Machine-learning estimates for materials that may not exist (not simulated directly).

compound; functional; density ρ [g/cm^3]
Si₀.₅₁La₀.₄₃Ti₀.₀₆O₁.₂₃₃N₀.₃₆₈ glass; an ML model of a learned potential; 4.54
79.5SiO₂·20.5Sc₂O₃ glass; an ML model of a learned potential; 2.63
amorphous Sb56Sr39Al5 oxide; an ML model of a learned potential; 4.44
amorphous Si92Mg8 oxynitride with 29% N; an ML model of a learned potential; 2.55
Ga₂₄Si₁₄Te₆Se₃₃S₂₃ glass; an ML model of a learned potential; 3.58
amorphous As19Te65Se16; an ML model of a learned potential; 5.39
amorphous Si53Gd47 oxynitride with 20% N; an ML model of a learned potential; 4.42
83.7SiO₂·14.5La₂O₃·1.7Al₂O₃ glass; an ML model of a learned potential; 3.30
amorphous Ta51As49 oxynitride with 31% N; an ML model of a learned potential; 5.87
61.7Al₂O₃·33.3GeO₂·5La₂O₃ glass; an ML model of a learned potential; 3.44
46La₂O₃·45.3SiO₂·8.8TiO₂ glass; an ML model of a learned potential; 5.15
amorphous Si58Sc42 oxide; an ML model of a learned potential; 2.80
Al₂₁Ge₃₅Te₄₄ glass; an ML model of a learned potential; 4.87
Ge₁₅Sb₂₀Se₆₅ glass; an ML model of a learned potential; 4.59
amorphous Si26Ga10S64; an ML model of a learned potential; 1.99
63.9SiO₂·19Ta₂O₅·12.2Sc₂O₃·4.8Y₂O₃ glass; an ML model of a learned potential; 4.22
amorphous Ge oxide; an ML model of a learned potential; 3.11
amorphous Al91Ta9 oxide; an ML model of a learned potential; 3.63
Ge₅As₃₂Sb₆Te₆Se₅₁ glass; an ML model of a learned potential; 4.45
Ge₂₂Si₁₁Te₃₆Se₃₁ glass; an ML model of a learned potential; 4.43
Ga₂₅Ge₂₈Si₄S₄₃ glass; an ML model of a learned potential; 3.67
amorphous Y57Ti35Si8 oxide; an ML model of a learned potential; 4.70
Y₀.₆Ga₀.₄O₀.₇₆₆N₀.₄₉ glass; an ML model of a learned potential; 4.87
Ga₄₀Ge₈Si₃₂Se₂₀ glass; an ML model of a learned potential; 4.33
81.1SiO₂·11.1Y₂O₃·7.8SrO glass; an ML model of a learned potential; 2.95
71SiO₂·25.2Al₂O₃·3.9Sc₂O₃ glass; an ML model of a learned potential; 2.47
Si₈Sb₁₄Te₆₈Se₁₀ glass; an ML model of a learned potential; 5.41
39.9Ta₂O₅·30.8SiO₂·29.4SrO glass; an ML model of a learned potential; 5.72
Si₀.₇₉Ta₀.₂₁O₁.₈₆₂N₀.₁₆₂ glass; an ML model of a learned potential; 3.32
Ta₀.₃₁Ga₀.₃₁Mg₀.₂₅Ti₀.₁₃O₁.₂₃N₀.₃₄₇ glass; an ML model of a learned potential; 5.50
31.4Al₂O₃·29.7Y₂O₃·30.5SrO·8.5Ga₂O₃ glass; an ML model of a learned potential; 4.16
amorphous Si85Al12Sc3 oxynitride with 40% N; an ML model of a learned potential; 2.70